Properties predicted by machine learning for possibly hypothetical materials (not calculations):

ZrMoC2(11-20) surface (R3m, no. 160) by ML-r2SCAN → specific surface energy 2.96 J/m²
YI3 in bilayer form by ML-r²SCAN+rVV10 (remark: this method failed a lab check) → work of adhesion 0.171 J/m²
Ga68Ni32 glass (at.%) by ML-r2SCAN (remark: a learned potential made the glass) → ΔEf -0.13 eV/atom
AcI3 in bilayer form by ML-r²SCAN+rVV10 (remark: this method failed a lab check) → work of adhesion 0.207 J/m²
SrSc2Se4 (P2/m), Se on Sc's site by ML-r²SCAN+rVV10 with HSE06 band edges (remark: further charges may be stable) → E(0/-1) - E_VBM 0.87 eV
ZrWO5 (Pbcm), at 300 K by ML-r2SCAN → κ_lat without phonon-isotope scattering 3.7 W m⁻¹ K⁻¹
Ra2BiNbO6 (P-1, no. 2) by ML-r2SCAN → effective mass of electrons 0.65 mₑ
Pb(111) on AlF3(10−10) (rhombohedral trifluoride structure) by ML-r²SCAN+rVV10 (remark: this method failed a lab check) → interfacial work of separation 0.19 J/m²
interface of InxGa1−xAs (x = 0.9375) with AlAs1−xSbx (x = 0.25) grown on GaAs(001) by ML-HSE06 + spin-orbit coupling (remark: this method failed a lab check) → electron barrier from the first layer into the second layer 0.70 eV
CdSe/Al0.125Ga0.875Sb on GaSb(110) by ML-HSE06 + spin-orbit coupling (remark: this method failed a lab check) → electron barrier from the first layer into the second layer 0.79 eV
MgCd3Te4 (I-42m), (102) surface by ML-r2SCAN → IP 5.72 eV
K3Pt4Pb4(110) surface (I-43m, no. 217) by ML-r2SCAN → WF 2.60 eV
Cr24Al5 (I-43m, no. 217) by ML-r2SCAN → B0 98 GPa
Hf6Ta5C10O2(10-10) surface (P-3m1, no. 164) by ML-r2SCAN → WF 3.71 eV
MnTiN2 (P-3m1, no. 164), neutral vacant N site, nitrogen chemical potential at its upper limit by ML-r2SCAN → energy of formation 0.98 eV
amorphous Zr66Al18Mg16 oxide by ML-r²SCAN+rVV10 (remark: a learned potential made the glass) → Young's modulus 140 GPa
Ca5Fe3H20 (I-4m2) by ML-r2SCAN → predicted band gap Eg 1.58 eV
In0.0625Al0.9375N/Al0.5Ga0.5N on Al0.5Ga0.5N(10−10) by ML-HSE06 + spin-orbit coupling (remark: this method failed a lab check) → electron barrier from the first layer into the second layer -0.29 eV
ErS–AlN(000-1) interface by ML-r2SCAN → interfacial energy 1.24 J/m²
rhombohedral KYS2(10-14) on a hexagonal CdSe(10-10) substrate, fit 2 by ML-r²SCAN+rVV10 with HSE06 band edges → hole barrier from the film into the substrate -0.54 eV
HfRh4In3(112) surface (P4/mmm, no. 123) by ML-r2SCAN → WF 4.54 eV
Zr20PdBi11 (Pmc21) by ML-r2SCAN → plasma frequency ωp 1.88 eV
interface of Al0.1875Ga0.8125As0.4375Sb0.5625 with In0.25Ga0.75As0.4375P0.5625 grown on GaAs0.0625P0.9375(001) by ML-HSE06 + spin-orbit coupling (remark: this method failed a lab check) → hole barrier from the first layer into the second layer 0.93 eV
Rb2LaNb2O7 (Cmcm, no. 63) by ML-HSE06 → predicted band gap Eg 0.00 eV